# Approximate values from a learned model for known or invented materials (not first-principles results)

Cs2ZrO3 (Cmce), at 300 K by ML-r2SCAN meta-GGA -> phononic thermal diffusivity 0.7 mm²/s
Sn2GaGdO7 (No. 14), calculated at 300 K by ML-r2SCAN meta-GGA -> phononic thermal diffusivity 2.1 mm²/s